Machine-learning estimates for possibly hypothetical materials (not first-principles results):

[ML-r2SCAN meta-GGA] Ac3Ta3SnPb3S8 [No. 65]: shear modulus G = 29.5 GPa
[ML-r2SCAN meta-GGA] GaVAl [P63/mmc]: shear modulus G = 84 GPa
[ML-r2SCAN meta-GGA] Ra3La2CdSi2O11 [No. 2]: shear modulus G = 39.2 GPa
[ML-r²SCAN+U] Zn4TcO5 [No. 8]: shear modulus G = 38.2 GPa
[ML-r²SCAN+rVV10] Ba3InBiTe2O8 [No. 2]: shear modulus G = 33.8 GPa
[ML-DFT (PBEsol)] TaNb2Al2Au3 [No. 164]: shear modulus G = 57 GPa
[ML-r2SCAN meta-GGA] KVN2 [Pbca]: shear modulus G = 32.1 GPa
[ML-r2SCAN meta-GGA] Mg4SiAg6F30 [No. 8]: shear modulus G = 20.8 GPa
[ML-r2SCAN meta-GGA] PbNpF6 [C2/c]: shear modulus G = 21.2 GPa
[ML-r2SCAN meta-GGA] Ca3Cu8Zn [No. 160]: shear modulus G = 27.1 GPa
[ML-r²SCAN+rVV10] Li4P7Rh3Se3S12 [P212121]: shear modulus G = 20.0 GPa
[ML-r²SCAN+rVV10] Rb5Na5Ge2As4P2 [P-1]: shear modulus G = 12.2 GPa
[ML-r2SCAN meta-GGA] Ho2NiIn [Cmcm]: shear modulus G = 28.4 GPa
[ML-r²SCAN+rVV10] Ti5Se8 [C2/m]: shear modulus G = 43.8 GPa
[ML-r²SCAN+rVV10] CdZn2Se3 [No. 36]: shear modulus G = 22.9 GPa
[ML-r2SCAN meta-GGA] Sr2VO4F [No. 141]: shear modulus G = 33.8 GPa
[ML-r2SCAN meta-GGA] Rb6Mn4SnCl16 [No. 160]: shear modulus G = 10.6 GPa
[ML-r2SCAN meta-GGA] ScAlTiO5 [No. 38]: shear modulus G = 85 GPa
[ML-r2SCAN meta-GGA] MgAl2Se4 [No. 227]: shear modulus G = 28.9 GPa
[ML-r2SCAN meta-GGA] CaLu2TeS3 [No. 62]: shear modulus G = 32.9 GPa
[ML-r2SCAN meta-GGA] Ti3In [No. 139]: shear modulus G = 58 GPa
[ML-r2SCAN meta-GGA] MgCd2Te2S [Cmc21]: shear modulus G = 15.1 GPa
[ML-r2SCAN meta-GGA] Re2OsIr [No. 187]: shear modulus G = 242 GPa
[ML-r2SCAN meta-GGA] rubidium lanthanum tungstate [No. 12]: shear modulus G = 40.0 GPa